# Approximate values from a learned model

Ni(001) on CaMoO4(112) (scheelite structure)
functional: ML-r2SCAN+rVV10 with HSE06 band edges
electron Schottky barrier: 0.74 eV

Au(001) on ScPO4(100) (zircon structure)
functional: ML-r2SCAN+rVV10 with HSE06 band edges
electron Schottky barrier: 2.48 eV

film of Ce(001) on B-type pentoxide-type Nb₂O₅(100)
functional: ML-r2SCAN+rVV10 with HSE06 band edges
electron Schottky barrier: 0.31 eV

film of Ga(010) on andalusite-type Al₂SiO₅(001)
functional: ML-r2SCAN+rVV10 with HSE06 band edges
electron Schottky barrier: 3.34 eV

film of Ru(0001) on bismite-type Bi₂O₃(1̄01)
functional: ML-r2SCAN+rVV10 with HSE06 band edges
electron Schottky barrier: 1.43 eV

In(101) on KBr(110) (rock salt structure)
functional: ML-r2SCAN+rVV10 with HSE06 band edges
electron Schottky barrier: 2.18 eV

film of V(110) on lithium niobate-type LiNbO₃(112̄0)
functional: ML-r2SCAN+rVV10 with HSE06 band edges
electron Schottky barrier: 0.71 eV

film of Pd(111) on K-terminated cubic perovskite-type KMgF₃(001)
functional: ML-r2SCAN+rVV10 with HSE06 band edges
electron Schottky barrier: 5.92 eV

film of Pt(001) on rock salt-type LiCl(001)
functional: ML-r2SCAN+rVV10 with HSE06 band edges
electron Schottky barrier: 4.53 eV

film of Pd(111) on wurtzite-type BeO(112̄0)
functional: ML-r2SCAN+rVV10 with HSE06 band edges
electron Schottky barrier: 5.73 eV

Co(0001) on ThO2(110) (fluorite structure)
functional: ML-r2SCAN+rVV10 with HSE06 band edges
electron Schottky barrier: 2.95 eV

film of Fe(110) on Sr-terminated orthorhombic perovskite-type SrZrO₃(010)
functional: ML-r2SCAN+rVV10 with HSE06 band edges
electron Schottky barrier: 1.41 eV

Pt3Sn(111) on LiCl(001) (rock salt structure)
functional: ML-r2SCAN+rVV10 with HSE06 band edges
electron Schottky barrier: 4.60 eV

film of CuZn(110) on wurtzite-type AlN(101̄0)
functional: ML-r2SCAN+rVV10 with HSE06 band edges
electron Schottky barrier: 3.08 eV

Bi(0001) on La-ended La2SiO5(010) (X1 oxyorthosilicate structure)
functional: ML-r2SCAN+rVV10 with HSE06 band edges
electron Schottky barrier: 2.87 eV

film of Fe(110) on Hf-terminated orthorhombic perovskite-type SrHfO₃(101)
functional: ML-r2SCAN+rVV10 with HSE06 band edges
electron Schottky barrier: 2.41 eV

CuAu(101) on HfO2(001) (tetragonal zirconia structure)
functional: ML-r2SCAN+rVV10 with HSE06 band edges
electron Schottky barrier: 1.89 eV

film of Pt₃Sn(111) on rhombohedral trifluoride-type AlF₃(101̄0)
functional: ML-r2SCAN+rVV10 with HSE06 band edges
electron Schottky barrier: 2.71 eV

film of Ru(0001) on orthorhombic perovskite-type YAlO₃(010)
functional: ML-r2SCAN+rVV10 with HSE06 band edges
electron Schottky barrier: 4.05 eV

Ni(001) on AlN(11−20) (wurtzite structure)
functional: ML-r2SCAN+rVV10 with HSE06 band edges
electron Schottky barrier: 3.09 eV

film of Ta(110) on Si-terminated X1 oxyorthosilicate-type La₂SiO₅(010)
functional: ML-r2SCAN+rVV10 with HSE06 band edges
electron Schottky barrier: 1.71 eV

film of Bi(0001) on baryte-type BaSO₄(100)
functional: ML-r2SCAN+rVV10 with HSE06 band edges
electron Schottky barrier: 3.32 eV

Os(0001) on NaCl(110) (rock salt structure)
functional: ML-r2SCAN+rVV10 with HSE06 band edges
electron Schottky barrier: 2.84 eV

film of In(101) on rock salt-type LiF(110)
functional: ML-r2SCAN+rVV10 with HSE06 band edges
electron Schottky barrier: 5.70 eV

film of Ba(110) on rock salt-type LiCl(110)
functional: ML-r2SCAN+rVV10 with HSE06 band edges
electron Schottky barrier: 1.85 eV

film of La(001) on M′-fergusonite-type YTaO₄(1̄11)
functional: ML-r2SCAN+rVV10 with HSE06 band edges
electron Schottky barrier: 0.98 eV

film of Ir(001) on matlockite-type BiOCl(001)
functional: ML-r2SCAN+rVV10 with HSE06 band edges
electron Schottky barrier: 0.18 eV

film of Au(001) on bixbyite-type Y₂O₃(110)
functional: ML-r2SCAN+rVV10 with HSE06 band edges
electron Schottky barrier: 3.16 eV

film of Ni(001) on orthorhombic perovskite-type LaScO₃(001)
functional: ML-r2SCAN+rVV10 with HSE06 band edges
electron Schottky barrier: 2.32 eV

film of Ru(0001) on litharge-type PbO(001)
functional: ML-r2SCAN+rVV10 with HSE06 band edges
electron Schottky barrier: 0.62 eV

film of Na(110) on Al₂O₃(100) (β-gallia type)
functional: ML-r2SCAN+rVV10 with HSE06 band edges
electron Schottky barrier: 1.17 eV

film of V(110) on shcherbinaite-type V₂O₅(001)
functional: ML-r2SCAN+rVV10 with HSE06 band edges
electron Schottky barrier: 0.31 eV